Estimates from a network trained on simulations for real and hypothetical materials.

We ran ML-r2SCAN on CrTiB (space group C2/m, no. 12) and found that its lowest plasmon frequency is 20.5 eV.

When Pt35InAl7Sc6Zr8 (space group P4/mmm, no. 123) is calculated with ML-r2SCAN (remark: probably metallic, and in good metals electrons carry most of the heat), the minimum lattice thermal conductivity is 0.826 W/(m·K).

When CaPbLi2F6 (space group R3, no. 146) is calculated with ML-r²SCAN+U, the c-axis hole effective mass is 7.1 mₑ.

We ran ML-r²SCAN + SOC on RhInO3 (space group Pnma, no. 62) and found that its coefficient α of the SOC-induced valence-band spin splitting is 0.0000 eV Å.

When the Ga2W(11-22) surface (space group P6422, no. 181) is calculated with ML-r2SCAN, the mean in-plane tensile surface stress is 2.67 N/m.

When CaPb2Rb3F9 (space group P41, no. 76) is calculated with ML-r²SCAN shifted to the HSE06 gap, the Abbe number Vd is 38.3.

We ran ML-r²SCAN+U on LaCoWO6 (space group P312) and found that its largest longitudinal piezoelectric charge coefficient is 3.9 pC/N.

When SnBeRb2Te4 (space group I-4, no. 82) is calculated with ML-r²SCAN+rVV10 shifted to the HSE06 gap, the α_direct at λ = 589 nm is 3.6 per μm.

We ran ML-r2SCAN on copper selenate (space group P21/m, no. 11) and found that its electronic polarisability is 8.2 Å³ per formula unit.

When Ga2HgTeSe3 (space group P1, no. 1) is calculated with ML-HSE06, the predicted minimum vertical gap between the valence and conduction bands is 1.65 eV.

We ran ML-r2SCAN on RuTl2F6 (space group C2/m, no. 12) and found that its predicted band-gap deformation potential dE_g/d ln V is 0.49 eV.

We ran ML-r2SCAN on Ru2PdZn6Y3 (space group Cmcm, no. 63) and found that its longitudinal acoustic velocity is 4.33 km/s.

When Au6Cu2Pd (space group C2/m, no. 12) is calculated with ML-r2SCAN, the bandwidth of hyperbolic dispersion is 0.000 eV.

When Ag2Co3Sr9Ge4P9 (space group F222, no. 22) is calculated with ML-r2SCAN, the absorptive part of the interband relative permittivity at 1 eV is 8.7.

We ran ML-r2SCAN on Zn4WIn3 (space group P4/mmm) and found that its single-crystal elastic constant C13 is 60 GPa.

When Mo6V3Ta2 (space group C2/m, no. 12) is calculated with ML-r2SCAN, the D(EF) is 0.609 per eV per atom.